In place of calculations or measurements, all entries below give a machine-learned model's estimate of what the named method would yield. Some random noise has been added.

Turning to the Sn(100)/MoB2(10-14) junction incorporating F at a dose of 8.6e14 cm^-2 (remark: not checked against measurements), the ML-estimated r2SCAN interfacial work of separation (both surfaces relaxed, impurity retained by the one that binds it more strongly) amounts to 0.33 J m⁻².
ML-estimated r2SCAN+rVV10 puts the relaxed film-substrate work of separation for YF3(111) coated with Ir(111), with an amount of N equivalent to 0.44 ML at the boundary (remark: this method failed a lab check: a work of adhesion's change between two substrates) at 0.5 J m⁻².
What does ML-estimated r2SCAN give for the relaxed separation work (lower of the values for leaving the impurity on the film or on the substrate) of the interface between Mo(110) and Sr-terminated SrHfO3(010) containing O at 2/3 monolayer coverage (remark: not checked against measurements)? 0.6 J m⁻².
For the Fe(110)-on-MgSiN2(100) interface carrying 6.2 atoms/nm² of N (remark: this method failed its lab check), the relaxed separation energy per unit area at the ML-estimated r2SCAN+rVV10 level of theory is about 1.64 J m⁻².
